Surrogate-model predictions

Compound & Method & Remark & Work of separation [J/m²] \\
\hline
Ag3Sn(100) [Pmmn]/RbSmO2(0001) [R-3m] interface & estimated r2SCAN+rVV10 & this method failed a lab check: work of separation & 0.37 \\
Ti2C(111) [Fd-3m]/TaN(10-10) [P-62m] interface & estimated r2SCAN+rVV10 & - & 6.28 \\
Fe4N(100) [Pm-3m]/LuMg(110) [Pm-3m] interface & estimated r2SCAN+rVV10 & - & 2.76 \\
HoRh(111) [Pm-3m]/InSe(0001) [P63/mmc] interface & estimated r2SCAN+rVV10 & this method failed a lab check: work of separation & 1.51 \\
Fd-3m HfW2(111) on Im-3m Mo(110) & estimated r2SCAN+rVV10 & - & 6.15 \\
Ni(001) in contact with B-ended aluminium diboride-type TaB2(0001) & estimated r2SCAN+rVV10 & this method has passed no lab check, and failed one on pairs that react & 4.69 \\
Be(10-11) [P63/mmc]/Li2Se(111) [Fm-3m] interface & estimated r2SCAN+rVV10 & this method failed a lab check: work of separation & 0.46 \\
Pt(100) [Fm-3m]/BiInO3(100) [Pna21] interface & estimated r2SCAN+rVV10 & this method failed a lab check: work of separation & 1.74 \\
Si(110) [Fd-3m]/BN(110) [F-43m] interface & estimated r2SCAN+rVV10 & - & 1.07 \\
Ni2Si(100) [Pnma]/CaMg2N2(10-11) [P-3m1] interface & estimated r2SCAN+rVV10 & this method failed a lab check: work of separation & 2.23 \\
P4/mcc TaTe4(110) on P-6m2 WC(10-10) & estimated r2SCAN+rVV10 & - & 0.85 \\
ZrNi3(10-10) [P63/mmc]/CrBr3(0001) [R-3] interface & estimated r2SCAN+rVV10 & this method failed a lab check: work of separation & 0.67 \\
RuB2(100) [Pmmn]/InI(001) [Cmcm] interface & estimated r2SCAN+rVV10 & this method failed a lab check: work of separation & 0.96 \\
Pb(111) [Fm-3m]/Zr5Te6(10-10) [P-3m1] interface & estimated r2SCAN+rVV10 & - & 0.82 \\
Ti(10-10) [P63/mmc]/Fe(110) [Im-3m] interface & estimated r2SCAN+rVV10 & - & 5.35 \\
TbZn(110) [Pm-3m]/Li2CN2(101) [I4/mmm] interface & estimated r2SCAN+rVV10 & this method failed a lab check: work of separation & 0.84 \\
Ni(001) in contact with CrB-type TaB(101) & estimated r2SCAN+rVV10 & this method has passed no lab check, and failed one on pairs that react & 4.69 \\
Cu(111) [Fm-3m]/BaTiSi3O9(0001) [P-6c2] interface & estimated r2SCAN+rVV10 & this method failed a lab check: work of separation & 1.08 \\
ScRh3(100) [Pm-3m]/AlB2(10-12) [P6/mmm] interface & estimated r2SCAN+rVV10 & - & 5.08 \\
NiAl(110) [Pm-3m]/RbSmS2(11-20) [R-3m] interface & estimated r2SCAN+rVV10 & this method failed a lab check: work of separation & 0.98 \\
ZnS(110) [F-43m]/CuCl(110) [F-43m] interface & estimated r2SCAN+rVV10 & - & 0.89 \\
Ni3C(01-12) [R-3c]/YSi2(11-20) [P6/mmm] interface & estimated r2SCAN+rVV10 & - & 3.74 \\
Nb4AlC3(0001) [P63/mmc]/HfW2(110) [Fd-3m] interface & estimated r2SCAN+rVV10 & - & 4.67 \\
Zr5Si3(10-10) [P63/mcm]/Si(110) [Fd-3m] interface & estimated r2SCAN+rVV10 & this method failed a lab check: work of separation & 3.71 \\